Estimates for ideal, clean interfaces

cubic perovskite-type KTaO₃(110)/Sb(0001) interface by ML-estimated r²SCAN+rVV10 (remark: this method failed a lab check: a work of adhesion's change between two substrates) → work of separation (WoS) 0.3 J/m²